ML-DD-RSH-CAM predicts that Cd-site Li in potassium cadmium fluoride K3Cd2F7 (I4/mmm) (remark: further charges may be stable) has an acceptor ionization energy (−/0) of 3.3 eV.
ML-HSE06 hybrid DFT predicts that Se-site Cl in YPSe3S (P-1) (remark: further charges may be stable) has an acceptor ionization energy (−/0) of 1.3 eV.
ML-r2SCAN with HSE06 band edges gives Be-site Hg in cadmium beryllium sulfide CdBe3S4 (P-43m) (remark: further charges may be stable) an acceptor ionization energy (−/0) of 3.6 eV.
ML-r2SCAN with HSE06 band edges predicts that a Cu-site vacancy in AcBiCu2O2Se2 (P4mm) (remark: further charges may be stable) has an acceptor ionization energy (−/0) of 0.0 eV.
ML-HSE06 hybrid DFT gives a Zr-on-Hf antisite defect in lead hafnium zirconium oxide PbHf7Zr8O32 (I-42m) (remark: further charges may be stable) an acceptor ionization energy (−/0) of 4.3 eV.
ML-HSE06 hybrid DFT gives O-site N in cesium tin oxide Cs4SnO4 (P42/n) (remark: further charges may be stable) an acceptor ionization energy (−/0) of 2.8 eV.
ML-DD-RSH-CAM predicts that Ru on Ge's site in Ag2CdGeSe4 (I-42m) (remark: further charges may be stable) has an acceptor ionization energy (−/0) of 1.0 eV.
ML-HSE06 hybrid DFT predicts that Be-site Cu in beryllium chloride (BeCl2) (Ibam) (remark: further charges may be stable) has an acceptor ionization energy (−/0) of 3.5 eV.
ML-HSE06 hybrid DFT predicts that C on Sb's site in ZrRhSb (F-43m) (remark: further charges may be stable) has an acceptor ionization energy (−/0) of 0.3 eV.
ML-HSE06 hybrid DFT predicts that Mg-site vanadium in strontium magnesium titanium nitride SrMg3TiN4 (I41/a) (remark: further charges may be stable) has an acceptor ionization energy (−/0) of 3.2 eV.
ML-r2SCAN with HSE06 band edges gives Sb-site C in Al2BiSbTe2 (P-6) (remark: further charges may be stable) an acceptor ionization energy (−/0) of 0.0 eV.
ML-DD-RSH-CAM gives an Y-site vacancy in K6Ac4YScSe12 (P-4m2) (remark: further charges may be stable) an acceptor ionization energy (−/0) of 1.4 eV.
ML-HSE06 hybrid DFT predicts that a Te-site vacancy in Ag2CdGeTeSe3 (Cm) (remark: further charges may be stable) has an acceptor ionization energy (−/0) of 0.7 eV.
ML-HSE06 hybrid DFT predicts that Al on Ge's site in Li2GeO3 (Cmc21) (remark: further charges may be stable) has an acceptor ionization energy (−/0) of 1.6 eV.
ML-HSE06 hybrid DFT predicts that P-site Mo in strontium calcium phosphide Sr2CaP2 (Ibam) (remark: further charges may be stable) has an acceptor ionization energy (−/0) of 1.4 eV.
ML-r2SCAN with HSE06 band edges gives Zn-site Ni in Cu2ZnSiTeS3 (Cm) (remark: further charges may be stable) an acceptor ionization energy (−/0) of 0.9 eV.
ML-HSE06 hybrid DFT gives a Cd-on-S antisite defect in ordered Mg0.8Cd0.2S (I-4m2) (remark: further charges may be stable) an acceptor ionization energy (−/0) of 3.7 eV.
ML-r2SCAN+rVV10 with HSE06 band edges predicts that Fe on Sn's site in BaZnSnS4 (Fdd2) (remark: further charges may be stable) has an acceptor ionization energy (−/0) of 1.3 eV.
ML-DD-RSH-CAM gives In-site N in NaInP2O7 (P21/c) (remark: further charges may be stable) an acceptor ionization energy (−/0) of 5.2 eV.
ML-DD-RSH-CAM gives Se-site Br in GeSeS (P21/c) (remark: further charges may be stable) an acceptor ionization energy (−/0) of 2.1 eV.
ML-HSE06 hybrid DFT predicts that Bi-site Pb in Ti2Ni2AlBi intermetallic (I-42d) (remark: further charges may be stable) has an acceptor ionization energy (−/0) of 0.0 eV.
ML-HSE06 hybrid DFT gives P on Se's site in BePtSe3 (P63/mmc) (remark: further charges may be stable) an acceptor ionization energy (−/0) of 0.5 eV.
ML-r2SCAN+rVV10 with HSE06 band edges predicts that Se-site N in Mg2Cd2Te3Se (C2) (remark: further charges may be stable) has an acceptor ionization energy (−/0) of 0.2 eV.
ML-r2SCAN with HSE06 band edges gives Y-site Al in strontium yttrium fluoride SrYF5 (C2/c) (remark: further charges may be stable) an acceptor ionization energy (−/0) of 8.3 eV.
ML-r2SCAN with HSE06 band edges gives Tm-site Ag in Ca2Tm3As3TeS (Cm) (remark: further charges may be stable; 4f levels left out) an acceptor ionization energy (−/0) of 0.0 eV.
ML-r2SCAN+rVV10 with HSE06 band edges gives Mg vacancy in Mg2Al2S5 (P-3m1) (remark: further charges may be stable) an acceptor ionization energy (−/0) of 0.8 eV.
ML-r2SCAN with HSE06 band edges gives As-site Ti in Ba3HoSbAs2O12 (P-1) (remark: further charges may be stable; 4f levels left out) an acceptor ionization energy (−/0) of 1.3 eV.
ML-HSE06 hybrid DFT predicts that S on F's site in C8H4F3N (P21/c) (remark: further charges may be stable) has an acceptor ionization energy (−/0) of 2.7 eV.
ML-HSE06 hybrid DFT predicts that C on Se's site in NaGaSe2 (I-42d) (remark: further charges may be stable) has an acceptor ionization energy (−/0) of 1.3 eV.
ML-DD-RSH-CAM gives Zn-site Cu in ordered Mg0.75Zn0.25O (Pmmm) (remark: further charges may be stable) an acceptor ionization energy (−/0) of 4.8 eV.
ML-r2SCAN with HSE06 band edges gives Ga-site Mg in bismuth gallium iridium sulfide BiGaIr2S6 (P21/m) (remark: further charges may be stable) an acceptor ionization energy (−/0) of 0.0 eV.
ML-r2SCAN with HSE06 band edges gives Hf-site Nb in ordered Hf0.75Zr0.25O2 (P1) (remark: further charges may be stable) an acceptor ionization energy (−/0) of 4.2 eV.